# A fitted model's guesses for real and hypothetical materials (not calculations)

BaNi2In5 (space group I-4m2)
functional: ML-DFT (r2SCAN)
bare conduction-electron plasma energy E_p: 4.0 eV

Na3Al4Ni6Sn2 (space group I4/mmm)
functional: ML-DFT (r2SCAN)
atomization energy per atom: 3.8 eV atom⁻¹

TiVO3 (space group R-3)
functional: ML-r2SCAN+U
FM stabilisation energy against the most favourable competing order: -149 meV per magnetic atom

LiBaBiS3 (space group Pnma), (001) face
functional: ML-r2SCAN+rVV10
predicted E_g(surface): 1.6 eV